According to an ML model of the study of adsorption in HSE06 (starting from r2SCAN's structures), the (0001) face of hexagonal Dy3Zr2In3 in No. 189 has an adsorption energy of OH by HSE06 of -2.67 eV.

According to an ML model of the study of adsorption in HSE06+D4 (starting from r2SCAN's structures), the (201) face of monoclinic Na3Mg2TaO6 in No. 12 has an adsorption energy of OH by HSE06+D4 of 1.30 eV.

At the ML-RPBE level, the (001) face of cementite-type Cr3C shows an adsorption energy of N by RPBE of -2.00 eV.

At the ML-RPBE level, the (001) surface of Cd2Cu2BiO4 in Cm shows an adsorption energy of O by RPBE of 1.91 eV.

At the ML-RPBE level, the (1-10) face of triclinic Ca(VO)2(PO4)2·4H2O in No. 1 shows an adsorption energy of CH3 by RPBE of 0.73 eV.

At the ML-RPBE level, the (110) face of tetragonal MnNi5Zn4 in No. 123 shows an adsorption energy of H by RPBE of -0.57 eV.

At the ML-r2SCAN level, the (011) surface of SnZr3O8 in Immm shows an adsorption energy of O by r2SCAN of 2.95 eV.

According to ML-RPBE, the (241) face of monoclinic Nd4GdTbTa2N8 in No. 12 has an adsorption energy of H by RPBE of -0.43 eV.